Estimates for ideal, clean interfaces

Imm2 Cu2GeTe3(101) on Fm-3m PbF2(111) / ML-predicted r2SCAN+rVV10 (remark: this method failed a lab check: work of separation) / work of separation 0.5 J/m²
Nb3Au (100)/YSi (010) junction / ML-predicted r2SCAN+rVV10 / work of separation 2.48 J/m²
Ba2BiSbO6 (01-12)/RbSmO2 (0001) junction / ML-predicted r2SCAN+rVV10 / work of separation 0.78 J/m²
SnF3 (100)/Ag2GeS3 (010) junction / ML-predicted r2SCAN+rVV10 / work of separation 0.44 J/m²
YB4 (001)/TbZn (100) junction / ML-predicted r2SCAN+rVV10 / work of separation 3.99 J/m²
Ta2N (10-10)/rhombohedral MoS2 (0001) junction / ML-predicted r2SCAN+rVV10 (remark: this method failed a lab check: work of separation) / work of separation 1.36 J/m²
Pm-3m ScPd3(110) on P63/mmc Tm(10-10) / ML-predicted r2SCAN+rVV10 / work of separation 4.02 J/m²
SnSe (100) (Pnma)/RbErO2 (10-14) junction / ML-predicted r2SCAN+rVV10 / work of separation 0.49 J/m²
cubic TaN (100)/Zr2InN (0001) junction / ML-predicted r2SCAN+rVV10 / work of separation 3.09 J/m²
Cd (0001)/Al-ended Nb2AlC (0001) interface / ML-predicted r2SCAN+rVV10 (remark: this method has passed no lab check, and failed one on pairs that react) / work of separation 1.83 J/m²
Fm-3m Au(100) on I-42m Cu2CdSnS4(001) / ML-predicted r2SCAN+rVV10 (remark: this method failed a lab check: work of separation) / work of separation 0.92 J/m²
Zr5Te4 (110)/RbNdS2 (10-14) junction / ML-predicted r2SCAN+rVV10 (remark: this method failed a lab check: work of separation) / work of separation 0.52 J/m²
YH2 (110)/Rb2PbCl6 (110) junction / ML-predicted r2SCAN+rVV10 (remark: this method failed a lab check: work of separation) / work of separation 3.02 J/m²
TiGe2 (111)/ZrH2 (101) junction / ML-predicted r2SCAN+rVV10 / work of separation 1.88 J/m²
Li (110)/Nb3Te (111) junction / ML-predicted r2SCAN+rVV10 / work of separation 1.86 J/m²
Nb5Te4 (100)/YB12 (100) junction / ML-predicted r2SCAN+rVV10 / work of separation 0.91 J/m²
TiRu (111)/Hf3Al3C5 (0001) junction / ML-predicted r2SCAN+rVV10 / work of separation 3.67 J/m²
BeS (110)/AgAlTe2 (101) junction / ML-predicted r2SCAN+rVV10 / work of separation 0.28 J/m²
RbN3 (001)/AlSb (110) junction / ML-predicted r2SCAN+rVV10 / work of separation 0.7 J/m²
Ce (001)/NbO (110) interface / ML-predicted r2SCAN+rVV10 (remark: this method has passed no lab check, and failed one on pairs that react) / work of separation 3.38 J/m²
TbZn (110)/NiAs (10-10) junction / ML-predicted r2SCAN+rVV10 / work of separation 2.64 J/m²
TaAs2 (10-1)/hexagonal Co (0001) junction / ML-predicted r2SCAN+rVV10 / work of separation 2.49 J/m²
C2/m Ni3Sn4(001) on R-3m Pt3Te4(0001) / ML-predicted r2SCAN+rVV10 / work of separation 1 J/m²
Zr(0001) on Li2O(110) (antifluorite structure) / ML-predicted r2SCAN+rVV10 (remark: this method failed a lab check: a work of adhesion's change between two substrates) / work of separation 1.74 J/m²
Fm-3m Co(100) on P-3m1 Ta2C(01-11) / ML-predicted r2SCAN+rVV10 / work of separation 4.4 J/m²
Al (001)/LaGaO3 (120) interface / ML-predicted r2SCAN+rVV10 (remark: this method failed a lab check: a work of adhesion's change between two substrates) / work of separation 1.34 J/m²
Cs (100)/HoS (100) junction / ML-predicted r2SCAN+rVV10 / work of separation 0.47 J/m²
tetragonal MoO2 (100)/YGa2 (10-11) junction / ML-predicted r2SCAN+rVV10 / work of separation 1.69 J/m²
Sr (111)/B-ended NbB2 (0001) interface / ML-predicted r2SCAN+rVV10 (remark: this method has passed no lab check, and failed one on pairs that react) / work of separation 2.82 J/m²
Fm-3m Cs2ZrCl6(110) on Cc Cu2GeS3(010) / ML-predicted r2SCAN+rVV10 / work of separation 0.27 J/m²
LaZn5 (11-21)/Ru (10-10) junction / ML-predicted r2SCAN+rVV10 / work of separation 3.82 J/m²
Mg3Sb2 (10-11)/hexagonal BN (0001) junction / ML-predicted r2SCAN+rVV10 / work of separation 0.29 J/m²